Estimates, from a fitted model

For each compound: ML-estimated band gap [electron volts]; ML-estimated volume per atom [Å³ per atom]
BaH3Na 3.94 16.2
Ag18BeCl5P3S15 2.53 21
SiSnSe 0.79 24
Ga1.5Au0.5O3 (C2/m, No. 12) 2.93 11.3
La2HgS4 2.26 25
Na2O6TeZr 3.64 11.9
Dy8Tl2S13 2.10 24
Sb4SiSrZn3 0.59 26
Na2.8Y0.83Nb0.17Cl6 (P2_1/c, No. 14) 3.27 25
Bi4Nb3O12Rb 3.02 14.6
BaBi2Te4 0.27 36
Cs3Bi1.5Sb0.5Br9 2.47 38
Cs2Pr2Ti3O10 3.39 14.3
Rb2SnI5.29F0.71 1.25 41
Y0.11Al0.89N 4.99 11.1
CaNbO2P (Pnma, No. 62) 1.17 14.9
V0.1Ti0.9O2 2.80 10.7
Cs2F7V2 3.52 17.1
Ag6KNaS9Ta2 2.29 25
CaNdO3 4.65 14.8
Cl6PdRb4 (R-3c, No. 167) 2.13 31
ZnCd3(SeCl2)2 2.85 25
HfI6Rb2 2.58 42
In2FeS3.4Se0.6 1.28 23
Ag2AlInSe4 (I-4, No. 82) 1.86 26
B6Ge 1.24 10.0
Cs4TiO4 (cesium orthotitanate) 3.81 25
Cd9Si3As4P6 1.22 22
CsF2Sb 1.91 26
La2.39Ba0.61Te4 1.09 34
MgSb 0.73 27
CuI4Mg3Se2 2.93 31